{"compound": "tetragonal MnGa(001)/orthorhombic CaSnO3(001) Schottky contact", "method": "ML-r2SCAN+rVV10 with HSE06 band edges", "remark": "this method failed a lab check", "barrier height ΦBn [eV]": 0.4}
{"compound": "Si1−xGex (x = 0.8125)/In0.6875Ga0.3125As0.1875P0.8125 interface on a (001) Si0.75Ge0.25 substrate", "method": "ML-HSE06+SOC", "remark": "this method failed a lab check", "ΔEv (Si0.1875Ge0.8125 relative to In0.6875Ga0.3125As0.1875P0.8125) [eV]": 0.6}